None of the values below was calculated or measured; each is a machine-learned estimate of what the named method would yield. Some random noise has been added.

For the Mn-Cu pair (Mn_i–Cu_i) in zinc-blende Si0.5Ge0.5 (an ordered alloy), the ML-predicted hybrid DFT (HSE06) binding energy (positive if they attract) (between neutral defects) is 0.2 eV.
According to ML-predicted hybrid DFT (HSE06), the vacancy-dopant cluster binding energy (amount by which the neutral cluster lies below all its isolated neutral parts) for a vacancy whose nearest neighbours include two Ga and one B in diamond-cubic germanium (Fd$\bar{3}$m) equals 1.2 eV.
Modelling Cr substituting for Al paired with C substituting for Al in B3 AlAs with ML-predicted hybrid DFT (HSE06), one finds that the binding energy (positive if they attract) (between neutral defects) is 0.25 eV.
The value we adopt for the ML-predicted DFT (r2SCAN) interfacial dopant segregation energy of TiPt₃ on Si(111) with interstitial Na at the interface (remark: an idealized interface) is -2.3 eV.
The predicted interfacial segregation energy (energy at the preferred interface site, taking the semiconductor interior as zero) for a single Ga atom replacing Si at an interface site in the MgIn/Si(001) stack (remark: an idealized interface), using ML-predicted DFT (r2SCAN), is -1.08 eV.
The entry for the Sn_Ga–Cl_i pair in alpha-GaN records the ML-predicted hybrid DFT (HSE06) pair binding energy (neutral pair from neutral constituents, > 0 is attractive) as 2.01 eV.
For reference, the ML-predicted DFT (r2SCAN) segregation energy (best interface site versus semiconductor bulk, negative values favour pile-up) for the C_i defect at the Zr₅Ge₃/SiGe(001) interface (remark: an idealized interface) is about -1.88 eV.
As for the dopant-decorated vacancy NIn2V in diamond-cubic Ge (Fd-3m), the overall cluster binding energy (all species neutral, positive when more stable than the fully separated parts) with ML-predicted hybrid DFT (HSE06) comes out at about 3.48 eV.
The best-site segregation energy for H at an interstitial site located at the Si(001)/a-Lu₀.₈Ti₀.₂O₁.₆ boundary (remark: an idealized interface; a learned potential made the glass), according to ML-predicted DFT (r2SCAN), is -1.03 eV.
The ML-predicted DFT (r2SCAN) best-site segregation energy (interface minus semiconductor interior) for an extra Fe atom between lattice sites at the plane of contact between NiGa and SiGe(001) (remark: an idealized interface) is -2.1 eV.
As for the complex formed when Zr at an interstitial site joins the vacancy-centred Zn2V cluster in diamond-cubic Ge (Fd-3m), the interstitial binding energy (relative to the existing neutral cluster and a distant neutral interstitial, positive if bound) with ML-predicted hybrid DFT (HSE06) comes out at 2.4 eV.
ML-predicted hybrid DFT (HSE06) | an Al-on-Ge substitution paired with a La-on-Si substitution (Al_{Ge}–La_{Si}) in zinc-blende Si0.5Ge0.5 (No. 216, an ordered alloy) | pairing energy (neutral defects, positive if bound) | 0.8 eV
In the ML-predicted hybrid DFT (HSE06) description of interstitial Cu next to interstitial Cu in diamond-cubic Ge (Fd-3m), the association energy for neutral defects (energy cost of separating the pair) is 0.4 eV.
In the ML-predicted r2SCAN+rVV10 description of the interface between Cu(001) and rock salt-structured TiN(001) containing B at 2.5 atoms per nm² (remark: this method has passed no lab check, and failed one on pairs that react), the work of separation (relaxed separated slabs minus the joined interface, per unit area, with the impurity on its preferred side) is 2.5 J/m^2.
The short answer is that the ML-predicted hybrid DFT (HSE06) binding energy (positive if they attract) (between neutral defects) for Na on Si's site next to Zr on Ge's site in zinc-blende SiGe (F-43m, an ordered alloy) is about 2.7 eV.
According to ML-predicted DFT (r2SCAN), the relaxed interfacial work of separation for an interface holding N at 6.9 atoms per nm² between Mo(110) and V-terminated A15-structured V₃Si(001) (remark: not checked against measurements) equals 3.5 J/m^2.
Result for an extra S atom between lattice sites placed at the Lu₃Si₅ (AlB2 type with ordered vacancies)-on-Ge(111) interface (remark: an idealized interface), ML-predicted DFT (r2SCAN) level, best-site segregation energy: about -3.6 eV.
The entry for the Cu$_\text{Ge}$-W$_\text{Ge}$ complex in diamond-cubic germanium (Fd$\bar{3}$m) records the ML-predicted hybrid DFT (HSE06) complex binding energy for neutral defects (positive means attraction) as 0.7 eV.
